ML-r2SCAN+rVV10 gives C22H20NaN4O6 in P2_1 a formation energy of -0.25 eV per atom.
ML-DFT-r2SCAN gives a (101)-oriented IrRuLaSi2 surface in P4/nmm a work function of 3.16 eV.